a-AlMgSrOx (Al:Mg:Sr = 59:27:14) was studied in ML-r2SCAN+rVV10 (remark: a learned potential made the glass), where its formation energy equals -3.2 eV/atom.
a-ZnInSiOx (Zn:In:Si = 70:17:13) was studied in ML-r2SCAN+rVV10 (remark: a learned potential made the glass), where its formation energy equals -1.8 eV/atom.
a-Ge–Si–Se (18 at.% Ge, 33 at.% Si and 49 at.% Se) was studied in ML-r2SCAN+rVV10 (remark: a learned potential made the glass), where its formation energy equals -0.2 eV/atom.
Within ML-r2SCAN+rVV10, amorphous P53La47 oxynitride with 49% N (remark: a learned potential made the glass) is found to have a formation energy of -2.3 eV/atom.
a-AlZrNbPOx (Al:Zr:Nb:P = 74:11:9:6) was studied in ML-r2SCAN+rVV10 (remark: a learned potential made the glass), where its formation energy equals -3.2 eV/atom.
Within ML-r2SCAN, amorphous Ta38Au40Sr22 (remark: a learned potential made the glass) is found to have a formation energy of -0.1 eV/atom.
amorphous Co50La50 was studied in ML-r2SCAN (remark: a learned potential made the glass), where its formation energy equals 0.0 eV/atom.
a-InSnWOx (In:Sn:W = 72:19:9) was studied in ML-r2SCAN+rVV10 (remark: a learned potential made the glass), where its formation energy equals -1.8 eV/atom.
amorphous hafnium niobium aluminum oxide (Nb/(Hf+Nb+Al) = 0.13, Al/(Hf+Nb+Al) = 0.07) was studied in ML-r2SCAN+rVV10 (remark: a learned potential made the glass), where its formation energy equals -3.6 eV/atom.
amorphous lanthanum indium oxide (La0.52In0.48O1.5) was studied in ML-r2SCAN+rVV10 (remark: a learned potential made the glass), where its formation energy equals -2.8 eV/atom.
Within ML-r2SCAN, Co–Si–B–P amorphous alloy (85 at.% Co, 3 at.% Si, 9 at.% B and 3 at.% P) (remark: a learned potential made the glass) is found to have a formation energy of 0.0 eV/atom.
amorphous Sb21Ge3Se57S19 was studied in ML-r2SCAN+rVV10 (remark: a learned potential made the glass), where its formation energy equals -0.1 eV/atom.
Within ML-r2SCAN, a-Ni–B–N (43 at.% Ni, 15 at.% B and 42 at.% N) (remark: a learned potential made the glass) is found to have a formation energy of 0.0 eV/atom.
a-ZrWAlOx (Zr:W:Al = 42:42:16) was studied in ML-r2SCAN+rVV10 (remark: a learned potential made the glass), where its formation energy equals -2.9 eV/atom.
Within ML-r2SCAN+rVV10, amorphous zinc barium oxide (Zn0.63Ba0.37O) (remark: a learned potential made the glass) is found to have a formation energy of -2.1 eV/atom.
Within ML-r2SCAN+rVV10, Pb–In–As amorphous alloy (74 at.% Pb, 21 at.% In and 5 at.% As) (remark: a learned potential made the glass) is found to have a formation energy of 0.0 eV/atom.
a-HfNbLaTiOx (Hf:Nb:La:Ti = 72:13:10:5) was studied in ML-r2SCAN+rVV10 (remark: a learned potential made the glass), where its formation energy equals -3.6 eV/atom.
amorphous tantalum lanthanum titanium oxide (La/(Ta+La+Ti) = 0.16, Ti/(Ta+La+Ti) = 0.07) was studied in ML-r2SCAN+rVV10 (remark: a learned potential made the glass), where its formation energy equals -3.2 eV/atom.
Within ML-r2SCAN+rVV10, a-Zr–Te–S (37 at.% Zr, 7 at.% Te and 56 at.% S) (remark: a learned potential made the glass) is found to have a formation energy of -1.5 eV/atom.
Within ML-r2SCAN+rVV10, a-Hf-B-Sr-O-N (cation ratio Hf:B:Sr = 40:35:25, N/(N+O) = 0.76) (remark: a learned potential made the glass) is found to have a formation energy of -1.9 eV/atom.
a-W–H (65 at.% W and 35 at.% H, ρ = 2.053 g/cm³) was studied in ML-r2SCAN+rVV10 (remark: a learned potential made the glass), where its formation energy equals 0.4 eV/atom.
amorphous La75Y25 oxide was studied in ML-r2SCAN+rVV10 (remark: a learned potential made the glass), where its formation energy equals -3.7 eV/atom.
a-Al-Sc-O-N (cation ratio Al:Sc = 52:48, N/(N+O) = 0.18) was studied in ML-r2SCAN+rVV10 (remark: a learned potential made the glass), where its formation energy equals -3.1 eV/atom.
a-Hf-Sc-Zr-O-N (cation ratio Hf:Sc:Zr = 49:27:24, N/(N+O) = 0.11) was studied in ML-r2SCAN+rVV10 (remark: a learned potential made the glass), where its formation energy equals -3.5 eV/atom.
Within ML-r2SCAN+rVV10, amorphous Si77Sc15Nb8 oxide (remark: a learned potential made the glass) is found to have a formation energy of -3.0 eV/atom.
Within ML-r2SCAN+rVV10, a-SiGeInOx (Si:Ge:In = 66:22:12) (remark: a learned potential made the glass) is found to have a formation energy of -2.5 eV/atom.
a-Si-La-Al-O-N (cation ratio Si:La:Al = 51:44:5, N/(N+O) = 0.56) was studied in ML-r2SCAN+rVV10 (remark: a learned potential made the glass), where its formation energy equals -2.3 eV/atom.
Within ML-r2SCAN+rVV10, amorphous Si50Al25Y25 oxynitride with 28% N (remark: a learned potential made the glass) is found to have a formation energy of -2.7 eV/atom.
Within ML-r2SCAN+rVV10, amorphous Sn52Ti48 oxide (remark: a learned potential made the glass) is found to have a formation energy of -2.5 eV/atom.
amorphous In52Al26Sn22 oxide was studied in ML-r2SCAN+rVV10 (remark: a learned potential made the glass), where its formation energy equals -2.1 eV/atom.
Within ML-r2SCAN+rVV10, a-Mo–Si–N (12 at.% Mo, 84 at.% Si and 4 at.% N, ρ = 1.718 g/cm³) (remark: a learned potential made the glass) is found to have a formation energy of 0.3 eV/atom.
amorphous Al55Si45 oxynitride with 28% N was studied in ML-r2SCAN+rVV10 (remark: a learned potential made the glass), where its formation energy equals -2.5 eV/atom.